Surrogate-model predictions

We ran ML-HSE06 on niobium at an indium site next to a copper atom at an interstitial site in bixbyite In2O3 (space group Ia-3) and found that its pair binding energy (Nb_In(+2) + Cu_i(+2) → Nb_In–Cu_i(+4)) is -1.28 eV. We ran ML-estimated HSE06 on Ca on the Ga sublattice next to a single Y atom replacing Ga in hexagonal GaN and found that its pair binding energy at total charge -1 is -0.07 eV. We ran ML-predicted HSE06 on interstitial Cu beside Be replacing a Ga atom in zinc-blende GaAs and found that its binding energy (positive if they attract) (Fermi level at mid-gap) is 0.53 eV. We ran ML-HSE06 on Cd on Zn's site next to interstitial N in crystalline InGaZnO4, with Ga and Zn ordered in rows (remark: shallow levels aren't counted) and found that its transition level below conduction band (+3/+2) is 2.81 eV. When the Be_Si substitutional defect paired with one I atom in place of a host C atom at nearest-neighbour distance in 4H-SiC is calculated with ML-predicted HSE06 (remark: shallow levels aren't counted), the transition level above valence band (0/-1) is 2.68 eV. When N on O's site next to interstitial Ni in cubic Y2O3 (space group Ia-3) is calculated with ML-predicted HSE06 (remark: shallow levels aren't counted), the ε(+1/0) referenced to the valence band edge is 2.52 eV. When substitutional Be on the Hf sublattice diffusing with a Hf vacancy [-6] in HfO2 (monoclinic) is calculated with ML-HSE06, the migration barrier is 1.71 eV. We ran ML-predicted HSE06 on the Ga_Sb-O_Sb complex in zinc-blende GaSb (space group F-43m) and found that its binding energy in the neutral charge state is 0.77 eV.